Estimates for ideal, clean interfaces

According to ML-estimated r²SCAN+rVV10, Fm-3m NdSe(100) on Pm-3m NbIr3(110) has a work of separation of 2.96 J m-2.
According to ML-estimated r²SCAN+rVV10, tetragonal bismuth oxytelluride (101)/orthorhombic magnesium dititanate (001) has a work of separation of 0.57 J m-2.